Estimates, from a fitted model

For each compound: ML-estimated volume per atom [Å^3]; ML-estimated bulk modulus B [GPa]; ML-estimated melting point [kelvin]
Cs3AsCO8: 19.57, 24.4, 824
CoBiF6: 14.29, 18.0, 771
TiH11O4S2N2: 10.09, 20.0, 526
ScBN4: 11.29, 105, 1368
DySc3: 26.5, 51, 1621
KFeMo2O8: 16.38, 31.0, 1223
NaNb2TaO6: 11.70, 177, 1906
Nd2RbReO6: 14.92, 112, 1889
ZrO3: 11.56, 141, 1828
SnH8C5SNO3 (P-1, No. 2): 10.91, 15.2, 486
Y3Se5O14F: 15.46, 40.7, 1125
Te2Cd3Br2O6 (C2/m): 18.31, 39.4, 1082
Sc3Ir2: 18.82, 142, 1912
ErH7Pb2SO8: 11.33, 40.9, 830
Ag2V2H2O7: 11.78, 53, 775
Hf4N2O5: 11.64, 223, 2660
K10Ti2O9: 19.20, 39.1, 1173
AlWN3: 12.50, 107, 1574
Cu3Ge2Pb2N6O12: 14.78, 37.8, 829
Zr3Pb7O3F22: 14.82, 58, 1038
LiZrH8C2NCl6: 15.37, 11.9, 496
Yb15Te19: 32.0, 46.5, 1744
BiOCl0.12I0.88: 23.9, 38.0, 901
Ti3.96Cr0.04V2I9 (Cc, No. 9): 30.1, 23.2, 1008